Machine-learning estimates, not calculations

compound & space group & case & functional & remark & (7+/5+) CTL above the VBM [eV] \\
\hline
monoclinic HfO2 & P21/c & P on O's site next to Zr on Hf's site & estimated DFT-HSE06 & shallow levels aren't counted & 1.17 \\